{"formula": "SrPdO3 (strontium palladium oxide)", "sg": "R-3", "xc": "ML-DFT-HSE06", "ε_inf": 5.4}
{"formula": "C3H10Mn2N2Se2", "sg": "R3m", "xc": "ML-DFT-HSE06", "ε_inf": 3.4}
{"formula": "antimony(V) sulfide (Sb2S5)", "sg": "I4/m", "xc": "ML-r²SCANh", "ε_inf": 6.7}
{"formula": "Sr3FeWO7", "sg": "I4mm", "xc": "ML-r²SCAN+U and HSE06", "ε_inf": 4.3}
{"formula": "FeZr3F15 (iron zirconium fluoride)", "sg": "R-3c", "xc": "ML-DFT-HSE06", "ε_inf": 2.6}
{"formula": "Tl2Pb2Cu2GeSiO8", "sg": "P21", "xc": "ML-r²SCAN and HSE06", "ε_inf": 4.3}
{"formula": "Ba4V2ZnSi2O14", "sg": "Cmcm", "xc": "ML-DFT-HSE06", "ε_inf": 3.1}
{"formula": "Gd4Y3Ag3Te7Se6", "sg": "P43212", "xc": "ML-DFT-r2SCAN", "ε_inf": 10}
{"formula": "sodium trisulfide (Na2S3)", "sg": "Cm", "xc": "ML-DFT-r2SCAN", "r2SCAN high-frequency relative permittivity": 4.3}
{"formula": "Li2InAlSeS3", "sg": "P1", "xc": "ML-DFT-r2SCAN", "r2SCAN high-frequency relative permittivity": 4.5}
{"formula": "Mn3Zn2CdSe4S2", "sg": "P2/c", "xc": "ML-DFT-r2SCAN", "r2SCAN high-frequency relative permittivity": 6.4}
{"formula": "rubidium tetraiodozincate (Rb2ZnI4)", "sg": "P21", "xc": "ML-DFT-HSE06", "ε_inf": 3.2}
{"formula": "Li2In2W3TeO16", "sg": "P2", "xc": "ML-DFT-r2SCAN", "r2SCAN high-frequency relative permittivity": 4.3}
{"formula": "Bi2CrSbS6", "sg": "P-1", "xc": "ML-r²SCAN and r²SCAN+rVV10", "ε_inf": 12}
{"formula": "CaMgNiH4 (calcium magnesium nickel hydride)", "sg": "P213", "xc": "ML-DFT-HSE06", "ε_inf": 6.0}
{"formula": "potassium metagermanate (K2GeO3)", "sg": "Cmc21", "xc": "ML-DFT-r2SCAN", "ε_inf": 2.6}
{"formula": "Ca2InMoO6 (calcium indium molybdenum oxide)", "sg": "Pnma", "xc": "ML-r²SCAN+U and HSE06", "ε_inf": 4.5}
{"formula": "BaMnHfO4 (barium manganese hafnium oxide)", "sg": "Pnma", "xc": "ML-r²SCAN+U and HSE06", "ε_inf": 4.1}
{"formula": "CuGaAl2As2S2", "sg": "P-4m2", "xc": "ML-DFT-r2SCAN", "r2SCAN high-frequency relative permittivity": 7.9}
{"formula": "Cs2K2Rb2InGaF12", "sg": "P1", "xc": "ML-DFT-HSE06", "ε_inf": 2.0}
{"formula": "AlFe3Cl10 (aluminum iron chloride)", "sg": "P3", "xc": "ML-r²SCAN+U+rVV10 and HSE06", "ε_inf": 3.1}
{"formula": "In6ReO12 (indium rhenium oxide)", "sg": "R-3", "xc": "ML-DFT-HSE06", "ε_inf": 4.7}
{"formula": "AgNiScF6 (silver nickel scandium fluoride)", "sg": "P-31c", "xc": "ML-r²SCAN+U and HSE06", "ε_inf": 2.3}
{"formula": "Y2CuHfO6 (yttrium copper hafnium oxide)", "sg": "C2/m", "xc": "ML-DFT-HSE06", "ε_inf": 4.1}
{"formula": "SrGe4O9", "sg": "C2", "xc": "ML-DFT-r2SCAN", "ε_inf": 3.3}
{"formula": "Ti2Nb2O9 (titanium niobium oxide)", "sg": "Pmmn", "xc": "ML-DFT-r2SCAN", "r2SCAN high-frequency relative permittivity": 5.1}
{"formula": "boron thiophosphate (BPS4)", "sg": "P-42c", "xc": "ML-DFT-r2SCAN", "ε_inf": 4.8}
{"formula": "K2Mn6O13 (potassium manganese oxide)", "sg": "C2/m", "xc": "ML-DFT-r2SCAN", "ε_inf": 5.5}
{"formula": "K2CO3", "sg": "C2/c", "xc": "ML-DFT-HSE06", "ε_inf": 2.2}
{"formula": "MgBe4C2HF", "sg": "P63mc", "xc": "ML-r²SCANh", "ε_inf": 5.2}
{"formula": "C17H19MnO2", "sg": "P-1", "xc": "ML-DFT-HSE06", "ε_inf": 2.8}
{"formula": "Mg2O(SO4)", "sg": "C2/m", "xc": "ML-HSE06, on the structure from r²SCANh", "HSE06 electronic dielectric constant": 2.3}